Estimates, from a fitted model

As for AuCdRbSe2, its ML-estimated volume per atom is 29 Å³. As for CsLi3WO5, its ML-estimated volume per atom is 13.4 Å³.